Values estimated by a neural network for materials that may not exist (not first-principles results):

CrKSbO6 (P4_2nm), neutral O monovacancy, under oxygen-rich conditions | ML-r2SCAN+U | formation energy E_f: 0.69 eV
Sr2BaSi2O7 (P-421m), neutral O vacancy, O-rich | ML-r²SCAN | formation energy E_f: 5.87 eV
MnGeO3 (C2/c), neutral O monovacancy, under oxygen-rich conditions | ML-r2SCAN+U | formation energy E_f: 3.51 eV
AuPt2Mg6 (P-3m1), neutral Au monovacancy, under gold-rich conditions | ML-r²SCAN | formation energy E_f: 1.10 eV
ThNi2Sb2 (P4/nmm), neutral Sb vacancy, Sb-rich | ML-r²SCAN | formation energy E_f: 1.41 eV
Zr3Ca (Pm-3m), neutral Zr monovacancy, under zirconium-rich conditions | ML-r²SCAN | formation energy E_f: 1.53 eV
Ga4SbSe3 (I4/mmm), neutral Ga monovacancy, under gallium-rich conditions | ML-r2SCAN+rVV10 | formation energy E_f: -0.29 eV
LiBiMo2O8 (P2/c), neutral O vacancy, O-rich | ML-r²SCAN | formation energy E_f: 3.80 eV
Cr4AlSi (P4/mmm), neutral Si vacancy, Si-rich | ML-r²SCAN | formation energy E_f: 2.66 eV
ScGaO3 (Pnma), neutral O vacancy, O-rich | ML-r2SCAN+U | formation energy E_f: 5.68 eV
Co3Te2Se (Cc), neutral Co monovacancy, under cobalt-rich conditions | ML-r2SCAN+rVV10 | formation energy E_f: 0.42 eV
Mg2S3 (C2/m), neutral Mg monovacancy, under magnesium-rich conditions | ML-r²SCAN | formation energy E_f: 5.33 eV
SnGeO4 (I4_1md), neutral Ge monovacancy, under germanium-rich conditions | ML-r²SCAN | formation energy E_f: 11.28 eV
YPd2La (P6_3/mmc), neutral Y monovacancy, under yttrium-rich conditions | ML-r²SCAN | formation energy E_f: 2.98 eV
TiBaSe3 (Pnma), neutral Se monovacancy, under selenium-rich conditions | ML-r²SCAN | formation energy E_f: 1.40 eV
Ga2Se3 (Imm2), neutral Ga monovacancy, under gallium-rich conditions | ML-r²SCAN | formation energy E_f: 2.91 eV
HgNa2Te2 (Ibam), neutral Na monovacancy, under sodium-rich conditions | ML-r2SCAN+rVV10 | formation energy E_f: 2.37 eV
YNbO4 (C2/c), neutral O vacancy, O-rich | ML-r²SCAN | formation energy E_f: 6.13 eV
Ni4OS3 (P-43m), neutral O monovacancy, under oxygen-rich conditions | ML-r²SCAN | formation energy E_f: 3.00 eV
Al5Ag5Sr2 (Pmmm), neutral Al monovacancy, under aluminum-rich conditions | ML-PBEsol | formation energy E_f: 1.23 eV
Pt4Ti3La (P4/mmm), neutral Pt monovacancy, under platinum-rich conditions | ML-r²SCAN | formation energy E_f: 2.54 eV
Y2SbTe3 (P-4m2), neutral Te monovacancy, under tellurium-rich conditions | ML-r2SCAN+rVV10 | formation energy E_f: 1.56 eV
InMg2LiS4 (I-42m), neutral S monovacancy, under sulfur-rich conditions | ML-r²SCAN | formation energy E_f: 3.18 eV
Co4ScGe2 (P4_2/mnm), neutral Sc monovacancy, under scandium-rich conditions | ML-r²SCAN | formation energy E_f: 3.51 eV